| crystal | symmetry | case | theory | mode-heat-capacity-weighted average anharmonic linewidth as a percentage of frequency |
|---|---|---|---|---|
| SrZn2SiSnP9 | I-4 | at 300 K | ML-DFT-r2SCAN | 1.9 |